The following values are all machine-learning estimates of the named functional's results, rather than calculations or measurements. Some random noise has been added.

As for the dopant-decorated vacancy BBiV in diamond cubic silicon (remark: all defects neutral), the total binding energy with ML-estimated DFT-HSE06 comes out at about 2.7 eV.
With ML-estimated r2SCAN+rVV10, the relaxed film-substrate work of separation for an interface holding 7.1 B atoms per square nanometre between Cr(110) and LiCl(001) (rock salt structure) (remark: this method failed a lab check: a work of adhesion's change between two substrates) is 0.4 J m⁻².
Modelling the B_Si substitutional defect located at the Si(110)/Y2Au (relaxed from COD 2018284) boundary (remark: an idealized interface) with ML-estimated DFT-r2SCAN, one finds that the minimum segregation energy (interface minus semiconductor interior, at the most favourable site) is -0.8 eV.
If you need the binding energy of the complex for neutral defects (positive if bound) for Ni on Si's site next to interstitial Na in diamond cubic Si (Fd-3m), ML-estimated DFT-HSE06 gives about 1.2 eV.
Evaluating the association energy (positive = bound) for neutral defects for Bi on Ge's site next to interstitial H in alpha-quartz GeO2 (P3121) with ML-estimated DFT-HSE06 gives 2.0 eV.
The predicted pairing energy for neutral defects (positive means attraction) for the copper–niobium complex (Cu_i–Nb_i) in zircon-type HfSiO4, using ML-estimated DFT-HSE06, is about -0.20 eV.
Going by ML-estimated DFT-r2SCAN, the segregation energy (negative when the best interface site is more stable than a site inside the semiconductor) for a single Bi atom replacing Si at the interface that SiGe(001) forms with Pd3P (remark: an idealized interface) should be -1.32 eV.
The ML-estimated r2SCAN+rVV10 value of the interfacial work of separation (both surfaces relaxed, impurity retained by the one that binds it more strongly) for NiAl(110) on TiB(101) (FeB structure) with an amount of Zr equivalent to 0.17 ML trapped beneath the film (remark: this method has passed no lab check, and failed one on pairs that react) is about 2.7 J m⁻².
If ML-estimated DFT-HSE06 is used for a Cd-on-Ge substitution complexed with a Ca-on-Si substitution (CdGe–CaSi) in zinc blende Si0.5Ge0.5 (ordered arrangement of the alloy atoms), the resulting E_bind (neutral defects, positive if bound) is 1.71 eV.
Note on the Zr-C pair (Zr_i–C_Se) in cubic zinc(II) selenide: binding energy (positive if they attract) (between neutral defects) with ML-estimated DFT-HSE06 is 4.6 eV.
Turning to In on the Si sublattice at the junction of ZrC and Si(111) (remark: an idealized interface), the ML-estimated DFT-r2SCAN segregation energy (best interface site versus semiconductor bulk, negative values favour pile-up) amounts to about -1.6 eV.
In this work, the interfacial segregation energy (energy at the preferred interface site, taking the semiconductor interior as zero) for the Al-on-Si substitution at the Sc2Pt/Si(110) interface (remark: an idealized interface) at the ML-estimated DFT-r2SCAN level is -1.18 eV.
Here the best-site segregation energy for substitutional Mg on the Ge site at the interface of Y on Ge(001) (remark: an idealized interface) is given by ML-estimated DFT-r2SCAN as -1.5 eV.
The ML-estimated DFT-HSE06 prediction for the binding energy (positive if they attract) (between neutral defects) of a Cu–Si defect pair (Cu_i–Si_P) in GaP is 2.0 eV.
Checked the ML-estimated r2SCAN+rVV10 relaxed separation energy per unit area for Au(001) deposited over B at a coverage of 0.47 ML on LiTaO3(10-10) (lithium niobate structure) (remark: this method failed a lab check: a work of adhesion's change between two substrates) and got about 0.90 J m⁻².
The ML-estimated DFT-r2SCAN functional places the energy of segregation (dopant at the optimal interface site minus dopant in the semiconductor) for the O interstitial at the junction of NiP and Si(110) (remark: an idealized interface) at about -1.2 eV.
When interstitial Na at the junction of Er5Si3 and Si(001) (remark: an idealized interface) is treated with ML-estimated DFT-r2SCAN, the interface segregation energy is -1.7 eV.
